The (100) surface plane of Be2Nb2O7 (No. 227) (from the bulk band edges) was studied in ML-r²SCAN, where its ionization potential equals 7.5 eV.
The (010) surface plane of ordered Zn0.5Cd0.5Te (No. 31) (from the bulk band edges) was studied in ML-HSE, where its ionization potential equals 5.6 eV.
The (10-11) surface of Sr3Ca2O5 (P-3m1) (from the bulk band edges) was studied in ML-HSE, where its ionization potential equals 4.3 eV.
The (20-1) surface of MgScHfN3 (Pm) (from the bulk band edges) was studied in ML-r²SCAN, where its ionization potential equals 4.1 eV.
Within ML-r²SCAN, the (10-1) surface of FeAs3O9 (P21/m) (from the bulk band edges) is found to have an ionization potential of 9.0 eV.
The (001) surface plane of MgO4SiV (No. 91) (from the bulk band edges) was studied in ML-HSE, where its ionization potential equals 4.6 eV.
Within ML-r²SCAN+rVV10, the (0001) surface plane of HfO8Se2 (No. 164) (from the bulk band edges) is found to have an ionization potential of 9.4 eV.
Within ML-HSE, the (105) surface of GdYV2O8 (I-4m2) (from the bulk band edges) is found to have an ionization potential of 8.6 eV.
Within ML-HSE, the (210) surface plane of CsFMgO4Se (No. 62) (from the bulk band edges) is found to have an ionization potential of 8.8 eV.
Within ML-r²SCAN, the (201) surface plane of Bi2MgS4 (No. 12) (from the bulk band edges) is found to have an ionization potential of 5.7 eV.
The (0001) surface plane of As8S3 (No. 155) (from the bulk band edges) was studied in ML-r²SCAN, where its ionization potential equals 5.4 eV.
The (110) surface plane of MgNaO4V (No. 62) (from the bulk band edges) was studied in ML-r²SCAN, where its ionization potential equals 7.8 eV.